Estimates for ideal, clean interfaces

trigonal Ho2O2Se(01-11) covered by cubic ruthenium aluminide (111)
functional: surrogate r2SCAN+rVV10
remark: this method failed a lab check: work of separation
interface separation energy: 1.9 J/m^2